Estimates, from a fitted model

For each compound: ML-estimated band gap [electron volts]; ML-estimated high-frequency permittivity; ML-estimated Debye temperature θ_D [K]; ML-estimated modulus of rigidity [GPa]; ML-estimated highest Γ-point phonon frequency [cm^-1]
Cs2CuBr2Cl2: 1.91, 3.2, 122, 5.7, 307
CsPb0.6Sn0.4I3: 1.36, 6.3, 113, 7.3, 112
CdCl₁.₅Br₀.₅: 5.33, 3.5, 173, 11, 227
RbBe0.2As3Cd3.8: 0.56, 11, 180, 17, 301
Pb₀.₇₂Se₀.₆₂Sn₀.₃₈Te₀.₂₈: 0.17, 28, 176, 23, 90.2
Cd₂K₂MgSe₄: 2.63, 4.7, 186, 13, 290
PtAs₁.₉₇P₀.₀₃: 0.53, 24, 372, 100, 309
K3La3Cd2Ge3Se14: 2.35, 5.8, 188, 15, 295
orthorhombic GeNa₄S₄ (P2₁2₁2₁, No. 19): 3.33, 3.7, 279, 12, 415
Cs4Ge3Al6O17: 5.96, 2.6, 380, 34, 979
As3CdIn11Se13: 1.37, 7.5, 188, 17, 238
cubic Fe₃O₁₂Tm₃Y₂ (Ia3̄d, No. 230): 2.09, 4.3, 475, 73, 707
NaI₀.₉₈Br₀.₀₂: 5.75, 3.0, 165, 9, 121
monoclinic Ag₁.₈₄Au₀.₁₆Te (P2₁/c, No. 14): 0.37, 14, 143, 13, 179
Rb₃AsS₄ (rubidium tetrathioarsenate): 2.98, 3.5, 163, 6.4, 437
Bi8Ge5S24Tl4: 1.54, 9, 194, 17, 393